Machine-learning estimates, not calculations

Crystal & Theory & Remark & Result \\
\hline
perovskite Ti3AlC (110)/cubic Rb2O (110) & surrogate r2SCAN+rVV10 & this method failed a lab check: work of separation & separation work 1.64 J m-2 \\
orthorhombic BaPd (111)/orthorhombic NiSi (111) & surrogate r2SCAN+rVV10 & - & separation work 2.52 J m-2 \\
rhombohedral ZnPdF6 (0001)/palmierite-type Ba3P2O8 (0001) & surrogate r2SCAN+rVV10 & - & separation work 0.8 J m-2 \\
hexagonal Ti2InN (0001)/perovskite SrBiO3 (011) & surrogate r2SCAN+rVV10 & this method failed a lab check: work of separation & separation work 4.59 J m-2 \\
trigonal CaSb2O6 (11-20)/cubic Si (111) & surrogate r2SCAN+rVV10 & - & separation work 3.32 J m-2 \\
bcc V (100)/trigonal SrMg2As2 (0001) & surrogate r2SCAN+rVV10 & this method failed a lab check: work of separation & separation work 1.93 J m-2 \\
Fm-3m Rb2PtCl6(100) on Fm-3m CaO(100) & surrogate r2SCAN+rVV10 & - & separation work 0.25 J m-2 \\
cubic SrF2 (110)/cubic SrZrO3 (110) & surrogate r2SCAN+rVV10 & - & separation work 0.99 J m-2 \\
cubic LaZn (110)/L21 Co2FeAl (100) & surrogate r2SCAN+rVV10 & - & separation work 3.45 J m-2 \\
ε-ZnO2H2 (001)/rhombohedral LiRhO2 (0001) & surrogate r2SCAN+rVV10 & - & separation work 1.06 J m-2 \\
Rh (001)/GaN (10−10) & surrogate r2SCAN+rVV10 & this method failed its lab check & ideal work of separation (W_sep) 2.92 J m-2 \\
A15 Nb3Te (111)/cubic SrF2 (111) & surrogate r2SCAN+rVV10 & this method failed a lab check: work of separation & separation work 1.35 J m-2 \\
cubic Fe (111)/InSe (0001) [P-6m2] & surrogate r2SCAN+rVV10 & this method failed a lab check: work of separation & separation work 1.49 J m-2 \\
hexagonal VB2 (10-11)/α-Zn2SiO4 (11-20) & surrogate r2SCAN+rVV10 & this method failed a lab check: work of separation & separation work 1.55 J m-2 \\
tetragonal Zr3Te (110)/orthorhombic SrNbO3 (100) & surrogate r2SCAN+rVV10 & - & separation work 2.53 J m-2 \\
α-Ti3AlC2 (0001)/orthorhombic SiS2 (010) & surrogate r2SCAN+rVV10 & this method failed a lab check: work of separation & separation work 2.78 J m-2 \\
orthorhombic AlInN2 (100) [wurtzite (11-20)]/tetragonal AlGaAs2 (100) [zincblende (110)] & surrogate r2SCAN+rVV10 & - & separation work 1.56 J m-2 \\
tetragonal Ti5Se4 (100)/tetragonal Na2HgO2 (001) & surrogate r2SCAN+rVV10 & this method failed a lab check: work of separation & separation work 1.01 J m-2 \\
La(001) on B-ended AlB2(0001) (aluminium diboride structure) & surrogate r2SCAN+rVV10 & this method has passed no lab check, and failed one on pairs that react & ideal work of separation (W_sep) 3.55 J m-2 \\
cubic SrMnO3 (110)/tetragonal BaSrTi2O6 (100) [perovskite (110)] & surrogate r2SCAN+rVV10 & - & separation work 2.2 J m-2 \\
Ba (110)/Nb-terminated NbB2 (0001) & surrogate r2SCAN+rVV10 & this method has passed no lab check, and failed one on pairs that react & ideal work of separation (W_sep) 1.82 J m-2 \\
cubic TbHg (100)/orthorhombic ScAlN2 (010) [wurtzite (10-10)] & surrogate r2SCAN+rVV10 & this method failed a lab check: work of separation & separation work 2.32 J m-2 \\
Cmcm HfSi2(001) on R-3m SrSn2As2(0001) & surrogate r2SCAN+rVV10 & - & separation work 0.92 J m-2 \\
TiO2 (101) [I4_1/amd]/monoclinic Cu2SiS3 (010) & surrogate r2SCAN+rVV10 & - & separation work 1.26 J m-2 \\